# Output of a DFT surrogate

We ran ML-r2SCAN+rVV10 on a-Ca28Ag8Se64 (remark: a learned potential made the glass) and found that its Young's modulus is 31.6 GPa.
When amorphous 76.5SnO2·11.7Bi2O3·6.8Ga2O3·4.9Al2O3 is calculated with ML-r2SCAN+rVV10 (remark: a learned potential made the glass), the Young's modulus is 108 GPa.
We ran ML-DFT (r2SCAN) on Co59Nb9B32 metallic glass (remark: a learned potential made the glass; the modulus is about 15% above a fully relaxed glass's) and found that its Young's modulus is 214 GPa.
We ran ML-r2SCAN+rVV10 on a-Al19Sb17Se64 (remark: a learned potential made the glass) and found that its Young's modulus is 23.9 GPa.
When a-Mo9Ge28Si9B54 (density 2.797 g/cm³) is calculated with ML-r2SCAN+rVV10 (remark: a learned potential made the glass), the Young's modulus is 219 GPa.
We ran ML-r2SCAN+rVV10 on a-In19Ge18Te52S11 (remark: a learned potential made the glass) and found that its Young's modulus is 25.7 GPa.
When amorphous 64.9ZrO2·20.9Y2O3·7.4La2O3·6.8B2O3 is calculated with ML-r2SCAN+rVV10 (remark: a learned potential made the glass), the Young's modulus is 118 GPa.
When amorphous B65Si24Nb11 is calculated with ML-DFT (r2SCAN) (remark: a learned potential made the glass; the modulus is about 15% above a fully relaxed glass's), the Young's modulus is 175 GPa.